# Machine-learning estimates for materials that may not exist (not simulated directly)

[ML-r2SCAN+rVV10] SnGe2S3 (Pmn21), (010) surface, from the bulk band edges: ionization potential (IP) = 4.80 eV